compound  symmetry  system  theory  remark  result
Ni2In2O5  Pbam  (111) surface  ML-r²SCAN  -  E<sub>vac</sub> − E<sub>VBM</sub> 5.09 eV
Co host with As solute at T = 800 K  -  -  ML-r²SCAN  -  free energy change per solute atom on segregation from the bulk to grain boundaries -0.56 eV
B<sub>23</sub>Co<sub>39</sub>Fe<sub>38</sub> metallic glass  -  -  ML-r²SCAN  a learned potential made the glass  density ρ 7.78 g cm⁻³
film of Rh<sub>2</sub>P on F-terminated diamond (111)  -  -  ML-r2SCAN with HSE06 band edges  this method failed a lab check  electron barrier height 1.06 eV
strontium selenite  P2<sub>1</sub>/m  substitutional Si impurity at the O site  ML-r2SCAN with HSE06 band edges  further charges may be stable  E(-1/0) - E<sub>VBM</sub> 3.46 eV
ML ZrNCl on a Pd (111) electrode  -  -  ML-r2SCAN+rVV10  -  unrelaxed W<sub>sep</sub> 0.49 J/m^2
Mg2UNiSbRh3  R-3m  (01-12) surface  ML-r²SCAN  -  WF 3.81 eV
In<sub>2</sub>Zn<sub>2</sub>Rh<sub>3</sub>  I-4  -  ML-PBEsol  -  estimated band gap E<sub>g</sub> 0.00 eV